Estimated by a model fitted to DFT

monoclinic ZrO2, first-neighbour pair formed by Y on the Zr sublattice and Ba on the Zr sublattice / estimated HSE06 / Fermi-level-dependent binding energy at the host's own trapped hole's level 0.28 eV
α-quartz SiO2, 1NN complex of a single Fe interstitial with Cd at a site normally held by Si / surrogate HSE06 / binding energy (positive if they attract) (Cd_Si(-2) + Fe_i(+1) → Cd_Si–Fe_i(-1)) 2.95 eV
cubic InP [F-43m], Mg on In's site next to interstitial Fe / ML-predicted HSE06 / complex binding energy for total charge 0 0.56 eV
zinc-blende ZnS, substitutional silver on the zinc sublattice paired with fluorine replacing a sulfur atom / estimated HSE06 / binding energy (attraction positive) for Ag_Zn(-1) + F_S(+1) → Ag_Zn–F_S(0) 1.05 eV
bulk 2H-WS2, Mo atom occupying a W site next to Se substituting for S / surrogate HSE06 / neutral-state association energy -0.1 eV
wurtzite ZnO [P63mc], Se_O substitutional defect immediately neighbouring Na occupying one Zn site / ML-predicted HSE06 / fixed-charge binding energy for Na_Zn(-1) + Se_O(+1) → Na_Zn–Se_O(0) 0.88 eV
m-HfO2, single Lu atom replacing Hf immediately neighbouring Te on the O sublattice / ML-predicted HSE06 / binding energy in the neutral charge state 1.97 eV
alpha-Al2O3 [R-3c], Be_Al-Si_Al pair / estimated HSE06 / binding energy of the 0 complex 0.64 eV
wurtzite GaN [P63mc], Hf-on-Ga substitution paired with As on the N sublattice at nearest-neighbour distance / ML-predicted HSE06 / binding energy evaluated at the conduction band's bottom -0.17 eV
rock-salt MgO, interstitial F atom with the Cr interstitial as its nearest neighbour / estimated HSE06 / charge-neutral pair binding energy 4.67 eV
anatase (TiO2), Se substituting for O directly beside a single Hf atom replacing Ti / ML-estimated HSE06 / binding energy when E_F lies at mid-gap -0.12 eV
4H-SiC, Se occupying one C site immediately neighbouring the Sn_C substitutional defect / ML-estimated HSE06 / charge-conserving binding energy for Se_C(0) + Sn_C(0) → Se_C–Sn_C(0) -0.04 eV
bixbyite In2O3, La on the In sublattice and one La atom in place of a host In atom on neighbouring sites / estimated HSE06 / energy gain upon La_In(0) + La_In(+1) → La_In–La_In(+1) 0.16 eV
cubic BN, Be substituting for B paired with Sn at a B site / estimated HSE06 / binding energy in the neutral charge state 6.15 eV
rhombohedral LaAlO3, Sn at a site normally held by Al in the first coordination shell of a single Cd atom replacing Al / ML-predicted HSE06 / fixed-charge binding energy for Cd_Al(-1) + Sn_Al(+1) → Cd_Al–Sn_Al(0) 0.19 eV
wurtzite AlN, Re_Al-Y_Al pair / ML-predicted HSE06 / binding energy with pair and constituents neutral 0.28 eV
zinc-blende SiGe [F-43m], complex of the Cu interstitial and substitutional As on the Si site at nearest-neighbour separation, an ordered alloy / surrogate HSE06 / binding energy for all-neutral constituents 0.7 eV
silicon, interstitial cobalt beside a C_i interstitial / ML-estimated HSE06 / binding energy of the 0 complex 1.48 eV
zircon (ZrSiO4), complex of substitutional Sr on the Si site and the O monovacancy at nearest-neighbour separation / ML-estimated HSE06 / Fermi-level-dependent binding energy at mid-gap 4.18 eV
ZB GaAs, Ba on Ga's site next to Ba on Ga's site / ML-predicted HSE06 / charge-conserving binding energy for Ba_Ga(0) + Ba_Ga(+1) → Ba_Ga–Ba_Ga(+1) 0.65 eV
diamond-cubic Ge [Fd-3m], Ge monovacancy in the first coordination shell of Zn on the Ge sublattice / estimated HSE06 / energy gain upon Zn_Ge(-2) + v_Ge(0) + h⁺ → Zn_Ge–v_Ge(-1) 1.28 eV
CaF2 [Fm-3m], Ag replacing a Ca atom next to an extra, interstitial Ni atom / surrogate HSE06 / binding energy, neutral complex from neutral partners 4.09 eV
HfZrO4 [Pc], complex of Fe substituting for Hf and a vacant O site at nearest-neighbour separation, an ordered alloy / estimated HSE06 / pair binding energy at total charge -4 0.6 eV
rutile GeO2 [P42/mnm], Ti_Ge substitutional defect in the first coordination shell of Na at a site normally held by Ge / ML-predicted HSE06 / defect-pair binding energy for Na_Ge(-1) + Ti_Ge(0) → Na_Ge–Ti_Ge(-1) 0.35 eV
crystalline InGaZnO4, with Ga and Zn ordered in rows, complex of the Co_i defect and substitutional Li on the Zn site at nearest-neighbour separation / ML-predicted HSE06 / equilibrium binding energy at the valence band's top 0.9 eV
β-Si3N4 [P63/m], interstitial C atom in the first coordination shell of Hf at a site normally held by Si / ML-predicted HSE06 / binding energy (positive if they attract) (Fermi level at the valence band's top) 0.62 eV
zinc-blende GaSb [F-43m], single C interstitial adjacent to a single Sb vacancy / ML-estimated HSE06 / binding energy (positive if they attract) (v_Sb(-1) + C_i(0) → v_Sb–C_i(-1)) 2.06 eV
2H-WSe2, Ti replacing a W atom next to interstitial Ni / surrogate HSE06 / stabilization energy of the pair in Ti_W(-2) + Ni_i(+1) → Ti_W–Ni_i(-1) 1.03 eV
zinc-blende BAs, Ag on B's site next to a vacancy of As / ML-predicted HSE06 / binding energy of the pair in charge state 0 3.4 eV
CuAu-I ordered InGaAs2 [P-4m2], interstitial H paired with Ge substituting for Ga at nearest-neighbour distance, an ordered alloy / ML-predicted HSE06 / neutral complex dissociation energy 0.05 eV
Si2N2O [Cmc21], complex of an empty Si lattice site and one Be atom in place of a host Si atom at nearest-neighbour separation / ML-HSE06 / binding energy of the -6 complex -2.87 eV
bixbyite Y2O3, carbon atom occupying an yttrium site next to a tin atom occupying an yttrium site / estimated HSE06 / E_B (neutral) 2.61 eV